Machine-learning estimates, not calculations

{"formula": "Sc (0001)/SrO (110) interface", "xc": "estimated r2SCAN+rVV10", "remark": "this method failed a lab check: a work of adhesion's change between two substrates", "ideal work of separation (W_sep) [J/m^2]": 2.2}
{"formula": "orthorhombic FeAl6 (001)/rhombohedral KLaO2 (0001)", "xc": "estimated r2SCAN+rVV10", "remark": "this method failed a lab check: work of separation", "separation work [J/m^2]": 0.37}